Machine-learning estimates for possibly hypothetical materials:

- KNbO3/SrZr0.25Hf0.75O3 on BaHf0.75Ge0.25O3(001): an ML model of a dielectric-dependent hybrid + spin-orbit coupling (remark: this method failed a lab check) valence band offset ΔE_v (positive if lower in the second layer) 0.7 eV
- TlFeCl4 [Pnna, orthorhombic]: ML-r2SCAN+U+rVV10 and HSE06 static ε_r 9
- BaCa3As6Pd12 [P-3, trigonal]: ML-r2SCAN K_0 103 GPa
- La2Pd3Ga [R-3m, rhombohedral]: ML-r2SCAN enthalpy of formation -0.8 eV atom⁻¹
- CdSe(0001)A (P63mc)/BaTiO3(100) (Amm2) interface: ML-r2SCAN+rVV10 with HSE06 band edges valence band offset ΔE_v (positive if lower in the substrate) 2.2 eV
- MoTe2 monolayer in contact with TiSe2: ML-r2SCAN+rVV10 with HSE06 band edges (remark: this method failed a lab check) Φ_Bn 1.4 eV
- β-(InxGa1−x)2O3 (x = 0.125)/β-(AlxGa1−x)2O3 (x = 0.375) heterostructure, coherently strained to (010)-oriented β-Al1.25Ga0.75O3: an ML model of a dielectric-dependent hybrid + spin-orbit coupling (remark: this method failed a lab check) conduction band offset ΔE_c (positive if lower in the first layer) 1.2 eV
- Sr2ZnZrSe5 [Cmc21, orthorhombic]: ML-r2SCAN (remark: without LO-TO splitting) highest-frequency Γ mode without LO–TO splitting 266 1/cm
- LiIrPbH6 [I-4m2, tetragonal]: ML-r2SCAN effective mass of electrons 0.5 m_e
- BaSr2AlAg2F12 [Pmn21]: ML-r2SCAN effective mass of electrons 13 m_e
- SrCu(CO3)2 (110) surface [P-1, triclinic], from the bulk band edges: ML-HSE06 VBM depth below vacuum 7.0 eV
- arsenopyrite-type RuSbS, T = 300 K: ML-r2SCAN monoisotopic lattice thermal conductivity 23 W m-1 K-1